Estimated by a model fitted to DFT

| formula | space group | case | functional | result |
|---|---|---|---|---|
| β-Ga2O3 | C2/m | Sn on Ga's site next to Sr on Ga's site | ML-HSE06 hybrid DFT | binding energy (positive if they attract) (Sn_Ga(+1) + Sr_Ga(-1) → Sn_Ga–Sr_Ga(0)) 0.37 eV |
| h-BN | P63/mmc | Ca on B's site next to Se on N's site | surrogate HSE06 hybrid DFT | binding energy (positive if they attract) (between neutral defects) 4.83 eV |